| crystal | space group | system | theory | result |
|---|---|---|---|---|
| MnMgNa2Cl6 | #146 | - | ML-r2SCAN+U+rVV10 | separation between the lowest conduction band and the next one of the same spin 0.01 eV |
| RbDySe2 | #19 | - | ML-r²SCAN | max. longitudinal piezo coefficient e 0.03 C/m2 |
| Ni12VTi3 | #156 | - | ML-r²SCAN | spin polarization P of the electric current 7 % |
| CaAlBi2O6 | #146 | T = 300 K | ML-r2SCAN+U | median heat-carrier MFP 38 nm |
| Zn2PtSc3 | #28 | - | ML-r²SCAN | ε″ (interband, 2 eV) 14.0 |
| Ba4As2Te | I-42d | - | ML-r2SCAN+rVV10 and r2SCAN | polaron binding energy Ep (holes) 31 meV |
| Al4Pt3MgLa2 | #115 | - | ML-r²SCAN | ε″ (interband, 5 eV) 7.93 |
| niobium monoselenide | #187 | - | ML-r²SCAN | T_lum (film thickness 10 nm) 31.0 % |